| Formula | Space group | Functional | Bulk resistivity at room temperature [μΩ cm] |
|---|---|---|---|
| B3 Fe2 Ir4 Ni18 | P3m1 | ML-DFT-r2SCAN | 37 |